Machine-learning estimates, not calculations

Within ML-r2SCAN+rVV10, the AlF3(10-14) (R-3c)/Sr3SiO(001) (Pnma) interface is found to have an interfacial work of separation of 0.86 J m⁻².